compound	symmetry	case	method	remark	result
ordered Mg₂NbAl₀.₆Ga₀.₄O₆	R3	V_Al×, Al-rich limit	ML-DFT (r2SCAN)	-	formation enthalpy 12.14 eV
amorphous B58Si33Co9 oxynitride with 72% N	-	-	ML-r²SCAN with HSE06's shift	a learned potential made the glass; this method failed a lab check	estimated optical band gap E_g from the Tauc plot 3.94 eV
BaSi₁₂As₄P₂	I4̄2d	(102) surface	ML-RPBE	-	RPBE ΔE_ads(*N) -0.40 eV
ZrCl₂(0001) on top of ZnCN₂(100)	-	-	ML-r²SCAN+rVV10	this method failed a lab check	interfacial work of separation 0.23 J m-2